Estimates, from a fitted model

Columns: ML-estimated bandgap [electron volts]; ML-estimated fusion temperature [K]; ML-estimated thermal conductivity [W/m·K]; ML-estimated formation enthalpy [eV/atom]
Mn₀.₆Ca₀.₄PbN₂ 0.77 1200 3.85 -0.14
GaS₀.₇Se₀.₃ 2.42 1200 8.0 -1.02
K0.2Na0.8Rb2PS4 3.48 940 0.67 -1.18
Ti₀.₃Ge₀.₇Se₂ 1.15 900 1.31 -0.58
In₀.₉₇S₁.₈Te₀.₂ 2.06 1100 0.95 -0.57
TlIn₂Se₃Br 1.90 870 0.446 -0.68
K3Yb2In3HgS10 2.36 1300 1.21 -1.34
Fe2S3O8 3.24 840 2.59 -1.42
Sr₃Hf₂O₇ 5.58 2700 2.78 -3.61
Ce₈As₂O₁₅ 2.67 2200 2.43 -3.42
KBaSbTe4 1.04 900 0.65 -0.88
Mg₂BaSe₃ 3.28 1600 1.49 -1.78
CsCeS3 2.26 1400 1.25 -1.78
potassium calcium fluoride (KCaF₃) 10.86 1400 4.44 -3.74
Cs₂Cd₃Sn₂Se₈ 2.04 1000 0.56 -0.80
CdSbSe₂Cl 1.91 860 0.66 -0.63